Machine-learning estimates, not calculations

Within ML-HSE06, the first-neighbour pair formed by C substituting for Zn and one Ga atom in place of a host Zn atom in wurtzite ZnO is found to have an equilibrium binding energy at the valence band's top of -0.65 eV.
C on As's site next to Y on Ga's site in zinc-blende GaAs was studied in ML-estimated HSE06, where its binding energy for all-neutral constituents equals 0.31 eV.
Within estimated HSE06, the nearest-neighbour pair of a single Hf atom replacing Al and Zn occupying one Al site in θ-Al2O3 is found to have an energy released by the reaction Hf_Al(0) + Zn_Al(-1) → Hf_Al–Zn_Al(-1) of 0.21 eV.
The 1NN complex of interstitial Fe with a vacant Ga site in GaSb-I was studied in estimated HSE06, where its fixed-charge binding energy for v_Ga(-2) + Fe_i(0) → v_Ga–Fe_i(-2) equals 0.85 eV.